Estimates, from a fitted model

For each compound: ML-estimated band gap [electron-volts]; ML-estimated shear modulus μ [GPa]; ML-estimated room-temperature thermal conductivity [W/(m K)]; ML-estimated bulk modulus [GPa]
GeP₂Se₆ = 1.87, 9, 1.60, 17
Fe₀.₂Y₁.₈O₃ = 3.60, 65, 5.2, 150
Nd₄Ge₃Se₆O₆ (R3̄, No. 148) = 2.49, 30, 1.52, 66
MgSb₂Se₄ = 1.03, 15, 1.00, 31
ZnNd₂S₄ = 2.61, 32, 1.56, 69
Ag₃SI₀.₄₈Br₀.₅₂ = 1.03, 11, 0.245, 44
Mn₆FeC₂N₇ = 2.18, 51, 5.4, 110
HgO₀.₉₁Te₀.₀₉ = 1.68, 16, 1.09, 60